Machine-learning estimates, not calculations

We ran ML-r2SCAN+rVV10 on cubic LuMg(111)/bcc W(111) and found that its work of separation is 3.8 J/m².

When pyrite-type PdAs$_2$(110)/orthorhombic SrZrO$_3$(010) is calculated with ML-r2SCAN+rVV10 (remark: this method failed a lab check: work of separation), the work of separation is 0.7 J/m².

When tetragonal NbAs(001)/B2 TiRe(110) is calculated with ML-r2SCAN+rVV10, the work of separation is 4.9 J/m².

When tetragonal BaNb$_7$O$_9$(001)/rock-salt CdO(100) is calculated with ML-r2SCAN+rVV10 (remark: this method failed a lab check: work of separation), the work of separation is 1.5 J/m².

When cubic CoGa(111)/cubic K$_2$O(111) is calculated with ML-r2SCAN+rVV10 (remark: this method failed a lab check: work of separation), the work of separation is 0.6 J/m².

We ran ML-r2SCAN+rVV10 on rhombohedral GaF$_3$(0001)/orthorhombic BiF$_3$(101) and found that its work of separation is 0.6 J/m².

When cubic TaN(100)/tetragonal WSi$_2$(001) is calculated with ML-r2SCAN+rVV10, the work of separation is 3.4 J/m².

We ran ML-r2SCAN+rVV10 on tetragonal TeO$_2$(101)/orthorhombic BeSiN$_2$(010) and found that its work of separation is 2.1 J/m².

We ran ML-r2SCAN+rVV10 on rutile RuO$_2$(101)/orthorhombic YSi(010) and found that its work of separation is 3.1 J/m².

When hcp Er(0001)/orthorhombic Al$_2$TiO$_5$(010) is calculated with ML-r2SCAN+rVV10 (remark: this method failed a lab check: work of separation), the work of separation is 2.3 J/m².

When rhombohedral Y$_2$C(0001)/β-Zr$_2$N$_2$S(0001) is calculated with ML-r2SCAN+rVV10 (remark: this method failed a lab check: work of separation), the work of separation is 3 J/m².

When tetragonal Hf$_3$Si$_2$(100)/tetragonal AgInSe$_2$(110) is calculated with ML-r2SCAN+rVV10 (remark: this method failed a lab check: work of separation), the work of separation is 2.4 J/m².

When hexagonal MoSe$_2$(0001)/monoclinic AlGa$_3$N$_4$(010) [wurtzite (11-20)] is calculated with ML-r2SCAN+rVV10, the work of separation is 0.4 J/m².

When Im-3m Fe(111) on I222 Ag2BaSnS4(010) is calculated with ML-r2SCAN+rVV10 (remark: this method failed a lab check: work of separation), the work of separation is 2 J/m².

We ran ML-r2SCAN+rVV10 on tetragonal CsN$_3$(101)/orthorhombic AlInN$_2$(110) [wurtzite (10-10)] and found that its work of separation is 0.8 J/m².

We ran ML-r2SCAN+rVV10 on the Pd(111)/CuAl2-structured Ta$_2$Si(112) interface (remark: this method has passed no lab check, and failed one on pairs that react) and found that its work of separation is 4.5 J/m².

We ran ML-r2SCAN+rVV10 on rhombohedral NaLuS$_2$(0001)/tetragonal LuPO$_4$(100) and found that its work of separation is 0.4 J/m².

We ran ML-r2SCAN+rVV10 on Fm-3m Rh(100) on P63/mmc Pt2Si3(0001) and found that its work of separation is 4.6 J/m².

We ran ML-r2SCAN+rVV10 on hexagonal Ti$_2$GaC(0001)/trigonal Ti$_3$O(0001) and found that its work of separation is 4.5 J/m².

We ran ML-r2SCAN+rVV10 on hcp Os(0001)/bcc Li(111) and found that its work of separation is 2.7 J/m².

We ran ML-r2SCAN+rVV10 on tetragonal Ti$_5$Si$_4$(001)/cubic Mo$_3$Ga(110) and found that its work of separation is 4.7 J/m².

When cubic ScAl$_3$(111)/cubic TlBr(110) is calculated with ML-r2SCAN+rVV10 (remark: this method failed a lab check: work of separation), the work of separation is 0.7 J/m².

We ran ML-r2SCAN+rVV10 on InSe(0001) [P6$_3$/mmc]/tetragonal NbO$_2$(100) and found that its work of separation is 0.3 J/m².

We ran ML-r2SCAN+rVV10 on Li(110) on Sr-ended SrHfO3(010) (orthorhombic perovskite structure) (remark: this method failed a lab check: a work of adhesion's change between two substrates) and found that its work of separation is 1 J/m².